Ag$_{2}$CaSiSeS$_{3}$ (001) surface [Cm] by ML-r2SCAN+rVV10 -> E$_{surf}$ 0.51 J m-2
Zr2ReMoC4 [P63/mmc], (10-13) surface by an ML model of the study of adsorption in HSE06 (starting from r2SCAN's structures) -> E$_{ads}$(Cl) from HSE06 -2.39 eV